Machine-learning estimates, not calculations

Calculations on substitutional titanium on the yttrium site next to substitutional germanium on the yttrium site in cubic yttrium sesquioxide in No. 206 with ML-DFT-HSE06 yield an association energy (> 0 is attractive) for Fermi level in the middle of the gap of 0.33 eV.
Calculations on an interstitial chlorine atom next to substitutional zirconium on the gallium site in zincblende gallium monoarsenide with ML-DFT-HSE06 yield an association energy (> 0 is attractive) for neutral pair from neutral constituents of 1.3 eV.
With surrogate DFT-HSE06, we obtain for an interstitial lithium atom next to substitutional manganese on the aluminum site in wurtzite aluminium nitride an association energy (> 0 is attractive) for Fermi level at the valence band maximum of -1.07 eV.
Calculations on an interstitial fluorine atom next to substitutional strontium on the silicon site in α-quartz silicon(IV) oxide in No. 154 with ML-DFT-HSE06 yield an association energy (> 0 is attractive) for (Sr_Si-F_i)^2+ from Sr_Si^+ + F_i^+ of 2.11 eV.
Calculations on substitutional nitrogen on the tellurium site next to substitutional calcium on the zinc site in sphalerite zinc telluride with ML-estimated DFT-HSE06 yield an association energy (> 0 is attractive) for neutral pair from neutral constituents of 0.57 eV.
Calculations on S on N's site next to a vacancy of N in beta-Si3N4 in P63/m with ML-estimated DFT-HSE06 yield an association energy (> 0 is attractive) for (S_N-v_N)^2+ from S_N^+ + v_N^+ of -0.16 eV.
Calculations on an interstitial beryllium atom next to substitutional gold on the carbon site in 4H-carborundum in No. 186 with surrogate DFT-HSE06 yield an association energy (> 0 is attractive) for (Au_C-Be_i)^+ from Au_C^- + Be_i^2+ of 2.41 eV.
With ML-estimated DFT-HSE06, we obtain for substitutional sodium on the gallium site next to substitutional carbon on the gallium site in wurtzite gallium mononitride in No. 186 an association energy (> 0 is attractive) for (C_Ga-Na_Ga)^0 from C_Ga^+ + Na_Ga^- of 1.86 eV.